- Ni3VSeS3 [R3m], (10-14) surface: ML-r²SCAN surface energy 0.52 J/m2
- Ag$_{2}$GeTeS$_{2}$ [Imm2, No. 44]: an ML model of an optimally tuned hybrid with spin-orbit coupling predicted band gap 1.17 eV